Machine-learning estimates, not calculations

Crystal; Theory; Ideal work of separation (W_sep) [J m⁻²]
NiGe(001) with a Pd4S(100) overlayer; estimated r2SCAN+rVV10; 3.65
ilmenite-type CaSnO3(0001) with a La4Ti3O12(0001) overlayer; estimated r2SCAN+rVV10; 1.99